Estimated by a model fitted to DFT

HfO2 (Pca21), B on Hf's site next to Ta on Hf's site
functional: estimated HSE06 hybrid DFT
remark: shallow levels aren't counted
(4-/5-) defect level above the top of the valence band: 5.58 eV